Learned estimates of DFT results.

ML-HSE06 run on RbLi2TbAs2 (P-3m1) (remark: 4f levels left out) finished: estimated band gap = 1.1 eV
ML-HSE06 run on monoclinic Np1 Rb2 Se4 Y1 (P2, #3) finished: estimated band gap = 1.7 eV
ML-HSE06 run on orthorhombic Al10 Co2 Th1 (Cmcm, #63) finished: estimated band gap = 0.0 eV
ML-HSE06 run on triclinic Cu5 Li2 O13 P2 (P-1, #2) finished: estimated band gap = 1.8 eV
ML-HSE06 run on tetragonal Ca3 H10 K4 (I4/mmm, #139) finished: estimated band gap = 4.4 eV
ML-HSE06 run on cubic Am1 Cs2 I6 Li1 (Fm-3m, #225) finished: estimated band gap = 1.4 eV
ML-HSE06 run on BiZr8Te15 (C2/m) finished: estimated band gap = 0.0 eV
ML-HSE06 run on orthorhombic C6 Ga2 Sr5 (Pbam, #55) finished: estimated band gap = 0.0 eV
ML-HSE06 run on trigonal Cs2 O6 Pd1 Te1 (P-3m1, #164) finished: estimated band gap = 3.8 eV
ML-GW (G₀W₀@HSE06) run on cubic In3 Pb1 S4 (Pm-3m, #221) finished: estimated band gap = 0.1 eV
ML-HSE06 run on orthorhombic Cu4 Li5 O12 Pt3 (P222, #16) finished: estimated band gap = 2.3 eV
ML-HSE06 run on monoclinic H6 In1 N3 (Cc, #9) finished: estimated band gap = 3.7 eV
ML-GW (G₀W₀@r2SCAN) run on Ba9Cu2Sn4O19 (Cmm2) finished: estimated band gap = 2.4 eV
ML-HSE06 run on triclinic C16H20Br2O2 (P1, #1) finished: estimated band gap = 4.3 eV
ML-HSE06 run on orthorhombic Co1 Cu1 O4 Sn1 (Imma, #74) finished: estimated band gap = 1.5 eV
ML-HSE06 run on Sb2OF8 (C2/c) finished: estimated band gap = 4.9 eV
ML-HSE06 with spin-orbit coupling run on hexagonal Mg1 Sb2 (P63/mmc, #194) finished: estimated band gap = 0.0 eV
ML-HSE06 run on orthorhombic Ag2 Pb1 S1 Se1 (Cmcm, #63) finished: estimated band gap = 1.2 eV
ML-HSE06 run on hexagonal N3 Na1 Si2 (P61, #169) finished: estimated band gap = 5.3 eV
ML-HSE06 run on trigonal In8 K5 Te12 U5 (P-31m, #162) finished: estimated band gap = 0.1 eV
ML-HSE06+D3 run on tetragonal Cd1 Hg1 Te2 (I-42d, #122) finished: estimated band gap = 0.7 eV
ML-HSE06 run on monoclinic Cd4 Mg1 O5 (C2/m, #12) finished: estimated band gap = 1.4 eV
ML-HSE06 run on monoclinic B1 Fe1 Ge2 O5 (P21/c, #14) finished: estimated band gap = 3.0 eV
ML-HSE06 run on monoclinic Br9 Cl3 K1 Rb3 Sn2 (C2/m, #12) finished: estimated band gap = 2.8 eV